Estimates for ideal, clean interfaces

We ran ML-predicted r2SCAN+rVV10 on L12 HfIr$_3$ (100) on rock-salt MgO (100) (remark: this method failed a lab check: work of separation) and found that its separation work is 1.1 J/m². When tetragonal CdAs$_2$ (100) on SnSe (100) [Pnma] is calculated with ML-predicted r2SCAN+rVV10, the separation work is 0.6 J/m². We ran ML-predicted r2SCAN+rVV10 on Fm-3m Co(100) on Pnma PtGe(001) and found that its separation work is 3 J/m². We ran ML-predicted r2SCAN+rVV10 on P-421c Pd4S(100) on R-3m Sr3V2O8(01-12) (remark: this method failed a lab check: work of separation) and found that its separation work is 1.1 J/m². We ran ML-predicted r2SCAN+rVV10 on rutile RuO$_2$ (100) on hexagonal ZrB$_2$ (10$\bar{1}$1) and found that its separation work is 4 J/m². We ran ML-predicted r2SCAN+rVV10 on spinel ZnCr$_2$O$_4$ (100) on orthorhombic OsP$_2$ (010) and found that its separation work is 2 J/m². When P63/mmc Pt2Si3(0001) on P-3m1 Co2AlSi2(11-20) is calculated with ML-predicted r2SCAN+rVV10, the separation work is 2.7 J/m². We ran ML-predicted r2SCAN+rVV10 on rhombohedral Bi (0001) on tetragonal YB$_4$ (100) and found that its separation work is 1.5 J/m². When cubic HfB$_{12}$ (100) on cubic RbI (100) is calculated with ML-predicted r2SCAN+rVV10 (remark: this method failed a lab check: work of separation), the separation work is 0.6 J/m². When Fm-3m Rh2P(111) on Fm-3m KBr(100) is calculated with ML-predicted r2SCAN+rVV10 (remark: this method failed a lab check: work of separation), the separation work is 0.5 J/m². We ran ML-predicted r2SCAN+rVV10 on Fm-3m YH2(110) on R-3 ZnSnF6(01-12) (remark: this method failed a lab check: work of separation) and found that its separation work is 3.9 J/m². We ran ML-predicted r2SCAN+rVV10 on cubic Fe (110) on tetragonal PtS (110) (remark: this method failed a lab check: work of separation) and found that its separation work is 3 J/m². We ran ML-predicted r2SCAN+rVV10 on P63/mmc BaAgP(10-10) on Fm-3m NaF(100) and found that its separation work is 0.3 J/m². When the interface between Mg (0001) and SrO (110) (rock salt type) is calculated with ML-predicted r2SCAN+rVV10 (remark: this method failed a lab check: a work of adhesion's change between two substrates), the ideal work of separation (W$_{sep}$) is 1.3 J/m². When I4/mcm Pt3Ge(101) on R-3m Bi(01-12) is calculated with ML-predicted r2SCAN+rVV10, the separation work is 1.8 J/m². When Pnma CaTiO3(001) on Fm-3m PbTe(110) is calculated with ML-predicted r2SCAN+rVV10, the separation work is 0.5 J/m². We ran ML-predicted r2SCAN+rVV10 on Ibam V6Si5(010) on P2/c ScNbO4(010) (remark: this method failed a lab check: work of separation) and found that its separation work is 1.5 J/m². We ran ML-predicted r2SCAN+rVV10 on P63/mcm Ti5Si3(10-10) on Fm-3m PbF2(110) (remark: this method failed a lab check: work of separation) and found that its separation work is 2.2 J/m². We ran ML-predicted r2SCAN+rVV10 on P63/mmc Zn(0001) on Cmcm InPO4(010) (remark: this method failed a lab check: work of separation) and found that its separation work is 0.7 J/m². We ran ML-predicted r2SCAN+rVV10 on Fm-3m Co2MnSi(111) on P63mc ZnS(0001)B (remark: this method failed a lab check: work of separation) and found that its separation work is 2.1 J/m². We ran ML-predicted r2SCAN+rVV10 on cubic LaMg$_2$ (111) on antiperovskite Ti$_3$InN (111) and found that its separation work is 2.5 J/m². When P63/mmc Nb2GaC(10-10) on P42/mnm MgH2(100) is calculated with ML-predicted r2SCAN+rVV10 (remark: this method failed a lab check: work of separation), the separation work is 1.3 J/m². We ran ML-predicted r2SCAN+rVV10 on L12 Ni$_3$Si (111) on hexagonal Ti (0001) and found that its separation work is 5.2 J/m². We ran ML-predicted r2SCAN+rVV10 on fcc Ag (110) on rhombohedral RbNdS$_2$ (10$\bar{1}$4) (remark: this method failed a lab check: work of separation) and found that its separation work is 0.8 J/m².